interface of ZnCdSe (Zn content 37.5%) with Hg0.0625Zn0.875Cd0.0625Se0.4375Te0.5625 on a (001) InP substrate; ML-HSE06 + spin-orbit coupling (remark: this method failed a lab check); VBM of Zn0.375Cd0.625Se relative to Hg0.0625Zn0.875Cd0.0625Se0.4375Te0.5625: -0.65 eV
Y3GeC (Cmcm, orthorhombic); ML-DFT-r2SCAN; formation enthalpy: -0.67 eV atom⁻¹
film of face-centered cubic Ag (100) on cubic Y2Ti2O7 (100); ML-r2SCAN+rVV10 with HSE06 band edges (remark: this method failed a lab check); Ec − EF at the interface: 1.19 eV
monolayer α-In2Se3 (tetrahedral In down) on a Ti (11-20) electrode; ML-r2SCAN+rVV10; unrelaxed work of separation W_sep: 6.37 J/m^2
BaMnH4 (Cmc21); ML-DFT-HSE06; ε∞: 5.10
Cmcm BaPd(010) on Pnma Ca2Si(001); ML-r2SCAN+rVV10 with HSE06 band edges (remark: this method failed a lab check); Ec − EF at the interface: 0.46 eV
Sr in Co at 900 K; ML-DFT-r2SCAN; intergranular segregation free energy: -1.97 eV
ordered Mg0.75Zn0.25S (P-43m, cubic), at 300 K; ML-DFT-r2SCAN; κL (isotopically pure): 19.1 W/mK
interface of InGaSb (In content 31.25%) with Zn0.5Cd0.5Se0.5625Te0.4375 on a (001) InAs substrate; ML-HSE06 + spin-orbit coupling (remark: this method failed a lab check); VBM of In0.3125Ga0.6875Sb relative to Zn0.5Cd0.5Se0.5625Te0.4375: 1.15 eV
monolayer antimonene on Ru(11-20); ML-r2SCAN+rVV10 with HSE06 band edges (remark: this method failed a lab check); Ec − EF at the interface: 1.01 eV
Ba2CaAl2P4 (C2/m, monoclinic); ML-DFT-r2SCAN; static relative permittivity: 16.5
NiIn2SnO6(11-23) slab (R3, rhombohedral), from the bulk band edges; ML-r2SCAN+U; ionization energy: 7.05 eV